## LaTaZnSi [P4/nmm]
ML-r²SCAN results
formation energy from the elements: -0.43 eV atom⁻¹

## NaScSi2O6 [P21/c]
ML-r²SCAN results
formation energy from the elements: -3.16 eV atom⁻¹

## CoScSi [Pnma]
ML-GGA-PBEsol results
formation energy from the elements: -0.90 eV atom⁻¹

## Ag32Cu24Pt7V [P-3m1]
ML-r²SCAN results
formation energy from the elements: 0.01 eV atom⁻¹

## B5Nd2Os3 [C2]
ML-r²SCAN results
formation energy from the elements: -0.52 eV atom⁻¹

## GeIr2La6Pd [R3]
ML-r²SCAN results
formation energy from the elements: -0.73 eV atom⁻¹

## C16H8I2N2O2 [C2/c]
ML-r²SCAN+rVV10 results
formation energy from the elements: 0.01 eV atom⁻¹

## H7Sc4 [P-43m]
ML-r²SCAN results
formation energy from the elements: -0.71 eV atom⁻¹

## Ti4AlCr15B16 [Immm]
ML-r²SCAN results
formation energy from the elements: -0.52 eV atom⁻¹

## La4N10W3 [I4/mmm]
ML-r²SCAN results
formation energy from the elements: -1.22 eV atom⁻¹

## Be2F13GaLiNa3Sn [P-3m1]
ML-r²SCAN results
formation energy from the elements: -3.04 eV atom⁻¹

## Fe2SnSr2 [Cmmm]
ML-r²SCAN results
formation energy from the elements: -0.06 eV atom⁻¹